Estimated by a model fitted to DFT

At the estimated HSE06 level, O at an interstitial site adjacent to B on the Hf sublattice in polar orthorhombic HfO2 shows a binding energy (positive if they attract) (B_Hf(-1) + O_i(-2) → B_Hf–O_i(-3)) of 0.6 eV.